Estimates, from a fitted model

Each compound, then its ML-estimated Debye temperature [kelvins]
Cu0.2Sr0.8PPt3: 222
Cu4TlY: 284
In0.97Ge0.03 (Fm-3m): 121
Fe2Sb2Sr: 213
Ag8GeO6: 196
AlPrPt2: 222
Al8Ho4La (I4/mmm): 359
IrPt4Ge12: 241
C2LuPt (Amm2): 354
Ba5Bi5Ga4 (P4nc): 152
Ge2LiMn2: 350
Au0.9Pd0.1Bi2 (P31m): 131
La2Rh2Al2C: 266
Cr0.32Fe0.68P: 642
GeO4Sr2: 401
NiRh2: 462